ML estimates (not simulated directly).

amorphous S64Mg36 oxide by ML-r2SCAN with HSE06's shift (remark: a learned potential made the glass; this method failed a lab check) -> predicted Tauc gap energy E<sub>T</sub> 6.89 eV
amorphous hafnium aluminum scandium lanthanum oxynitride (Hf<sub>0.58</sub>Al<sub>0.19</sub>Sc<sub>0.13</sub>La<sub>0.1</sub>O<sub>0.716</sub>N<sub>0.716</sub>) by ML-r2SCAN with HSE06's shift (remark: a learned potential made the glass; this method failed a lab check) -> predicted Tauc gap energy E<sub>T</sub> 3.39 eV
amorphous Se<sub>0.4</sub>Te<sub>0.32</sub>Ge<sub>0.14</sub>Si<sub>0.14</sub> by ML-r2SCAN with HSE06's shift (remark: a learned potential made the glass; this method failed a lab check) -> predicted Tauc gap energy E<sub>T</sub> 1.04 eV
amorphous Y<sub>0.49</sub>La<sub>0.26</sub>Al<sub>0.25</sub>O<sub>x</sub> by ML-r2SCAN with HSE06's shift (remark: a learned potential made the glass; this method failed a lab check) -> predicted Tauc gap energy E<sub>T</sub> 5.43 eV
amorphous Hf60Si40 oxynitride with 28% N by ML-r2SCAN with HSE06's shift (remark: a learned potential made the glass; this method failed a lab check) -> predicted Tauc gap energy E<sub>T</sub> 4.16 eV
amorphous silicon magnesium oxynitride (Si<sub>0.51</sub>Mg<sub>0.49</sub>O<sub>0.819</sub>N<sub>0.461</sub>) by ML-r2SCAN with HSE06's shift (remark: a learned potential made the glass; this method failed a lab check) -> predicted Tauc gap energy E<sub>T</sub> 4.87 eV
amorphous Ti77Al13Si10 oxide by ML-r2SCAN with HSE06's shift (remark: a learned potential made the glass; this method failed a lab check) -> predicted Tauc gap energy E<sub>T</sub> 4.10 eV
amorphous lanthanum aluminum oxynitride (La<sub>0.81</sub>Al<sub>0.19</sub>O<sub>0.191</sub>N<sub>0.872</sub>) by ML-r2SCAN with HSE06's shift (remark: a learned potential made the glass; this method failed a lab check) -> predicted Tauc gap energy E<sub>T</sub> 2.58 eV